Estimates for ideal, clean interfaces

YSi(001) on NbGa3(001) by ML-r2SCAN+rVV10 → work of separation 2.23 J/m²
NiB(110) on YPt3(110) by ML-r2SCAN+rVV10 → work of separation 4.72 J/m²